ML estimates for possibly hypothetical materials

A Ba(Au) center in AuOF (R-3) was studied in ML-r²SCAN with HSE06 band edges (remark: further charges may be stable), where its (+/0) level relative to the valence band maximum equals 0.96 eV.
An Al(Mg) center in ZnCd2MgSe4 (I-4) was studied in ML-DD-RSH-CAM (remark: further charges may be stable), where its (+/0) level relative to the valence band maximum equals 2.86 eV.
A Sn(As) center in MgAs2 (I4122) was studied in ML-r²SCAN with HSE06 band edges (remark: further charges may be stable), where its (+/0) level relative to the valence band maximum equals 0.45 eV.
Within ML-HSE06 hybrid DFT, a N(O) center in α-BiAsO4 (remark: further charges may be stable) is found to have a (+/0) level relative to the valence band maximum of 0.98 eV.
Within ML-HSE06 hybrid DFT, Nb on Hf's site in SrHfSnS5 (P1) (remark: further charges may be stable) is found to have a (+/0) level relative to the valence band maximum of 1.01 eV.
La on Hg's site in HgCd7Te8 (F-43m) was studied in ML-r²SCAN+rVV10 with HSE06 band edges (remark: further charges may be stable), where its (+/0) level relative to the valence band maximum equals 1.26 eV.
A S(Cl) center in CH10AlClN2O6P2 (Cmcm) was studied in ML-HSE06 hybrid DFT (remark: further charges may be stable), where its (+/0) level relative to the valence band maximum equals 1.39 eV.
N on Ge's site in CdGeN2 (Pna21) was studied in ML-HSE06 hybrid DFT (remark: further charges may be stable), where its (+/0) level relative to the valence band maximum equals 1.89 eV.
A Mo(V) center in VSr2N3 (C2/c) was studied in ML-r²SCAN with HSE06 band edges (remark: further charges may be stable), where its (+/0) level relative to the valence band maximum equals 2.31 eV.
Interstitial Mg in SrMgO2 (Cmcm) was studied in ML-r²SCAN with HSE06 band edges (remark: further charges may be stable), where its (+/0) level relative to the valence band maximum equals 5.02 eV.
Vanadium on the N site in PtN2O2 (C2/m) was studied in ML-HSE06 hybrid DFT (remark: further charges may be stable), where its (+/0) level relative to the valence band maximum equals 1.55 eV.
Within ML-HSE06 hybrid DFT, a Mn(Ge) center in CaGeO3 (P-1) (remark: further charges may be stable) is found to have a (+/0) level relative to the valence band maximum of 1.52 eV.
An Al(Zn) center in MnZnO3 (P4mm) was studied in ML-r²SCAN with HSE06 band edges (remark: further charges may be stable), where its (+/0) level relative to the valence band maximum equals 2.23 eV.
Within ML-HSE06 hybrid DFT, a Br(S) center in PdS (P42/m) (remark: further charges may be stable) is found to have a (+/0) level relative to the valence band maximum of 0.81 eV.
A Te(Cd) center in Cd5TeSe4 (I-4m2) was studied in ML-r²SCAN+rVV10 with HSE06 band edges (remark: further charges may be stable), where its (+/0) level relative to the valence band maximum equals 0.42 eV.
Within ML-DD-RSH-CAM, a Zn(O) center in Bi2SiO5 (Cmc21) (remark: further charges may be stable) is found to have a (+/0) level relative to the valence band maximum of 3.69 eV.